Machine-learning estimates, not calculations

Within estimated r2SCAN, H migration by the vacancy mechanism in SiC (F-43m) (3C, on Si's site, paired with a vacancy of Si, charge +1) is found to have a migration barrier of 4.23 eV.

Interstitial Mn diffusion in TiO2 (P42/mnm) (rutile, charge +2) was studied in surrogate HSE06, where its migration barrier equals 0.87 eV.